Estimates for ideal, clean interfaces

P-3m1 PdTe2(0001) on P4/nmm LaOCl(001); ML-r²SCAN+rVV10 (remark: this method failed a lab check: work of separation); interfacial work of separation: 0.22 J/m²
cubic ZrO2(110) covered by orthorhombic LaYO3(001); ML-r²SCAN+rVV10; interfacial work of separation: 2.49 J/m²
tetragonal Bi2O2Te(101) covered by orthorhombic YF3(101); ML-r²SCAN+rVV10; interfacial work of separation: 0.51 J/m²
cubic CoSi(100) covered by tetragonal IrO2(110); ML-r²SCAN+rVV10; interfacial work of separation: 2.85 J/m²
tetragonal CdZnTe2(100) [zincblende (110)] covered by cubic VIr3(110); ML-r²SCAN+rVV10 (remark: this method failed a lab check: work of separation); interfacial work of separation: 2.03 J/m²
Pt(001)/Pd2Si(10−11); ML-r²SCAN+rVV10 (remark: this method has passed no lab check, and failed one on pairs that react); interfacial work of separation: 3.73 J/m²
orthorhombic Rb2S3(010) covered by triclinic HfZrO4(001) [baddeleyite (001)]; ML-r²SCAN+rVV10; interfacial work of separation: 1.02 J/m²
trigonal Ti6O(0001) covered by hexagonal Ta2AlC(0001); ML-r²SCAN+rVV10; interfacial work of separation: 5.6 J/m²
rhombohedral Ba2BiSbO6(10-11) covered by orthorhombic WP2(010); ML-r²SCAN+rVV10 (remark: this method failed a lab check: work of separation); interfacial work of separation: 0.51 J/m²
Pm-3m ErMg(110) on Pbcm CaNb2O4(010); ML-r²SCAN+rVV10 (remark: this method failed a lab check: work of separation); interfacial work of separation: 1.53 J/m²
orthorhombic MoP2(111) covered by cubic TiRu(111); ML-r²SCAN+rVV10; interfacial work of separation: 4.2 J/m²
Fm-3m LaSe(100) on Fm-3m Co2FeAl(110); ML-r²SCAN+rVV10; interfacial work of separation: 2 J/m²